Approximate values from a learned model:

We ran ML-r²SCAN on Cu and Si on each other's sites in Cu2Si2Y in I4/mmm (charge: 0) and found that its energy cost of swapping two nearby atoms is 1.59 eV.
We ran ML-r²SCAN on Al and Ir on each other's sites in Al20IrNiSr in Fd-3m (charge: 0) and found that its energy cost of swapping two nearby atoms is 1.74 eV.